Estimates, from a fitted model

# ML-estimated Young's modulus [GPa]; ML-estimated characteristic Debye temperature [K]
Ta₀.₆₃Zr₀.₃₇C: 499 630
Rh2Ce3: 44.5 150
Ti0.83C0.17Ru: 328 490
YAl2.9Si0.1 (space group P63/mmc): 129 460
Mg0.07Zn0.93O: 116 430
Ti0.21W0.79C: 562 640
Nb₂RuC: 300 460
HfScTaTiVSi₅: 259 480
DyMn₆Mo₆: 203 370
CuBaBiO₃: 61 220
Nb₂MnC: 259 460
MnAl₂: 176 530
Ta₀.₆Zr₀.₄C: 500 630
Cr₀.₁Mn₀.₉P: 243 560
H₃C₇BrN₄ (space group P2₁): 13.8 240
HfNbTaTiIrC5: 383 500